Estimated by a model fitted to DFT

Crystal & Theory & Remark & Work of separation [J/m²] \\
\hline
cubic TbZn(111)/orthorhombic RuP2(101) & ML-r²SCAN+rVV10 & this method failed a lab check: work of separation & 3.28 \\
trigonal Te(10-10)/tetragonal NiF2(110) & ML-r²SCAN+rVV10 & - & 0.28 \\